Values estimated by a neural network for materials that may not exist (not calculations)

[ML-r²SCAN] Nd3Ru4Ge13 (space group No. 223): B0 = 117 GPa
[ML-r²SCAN] Sc6PdTe2 (space group Pnma): B0 = 75 GPa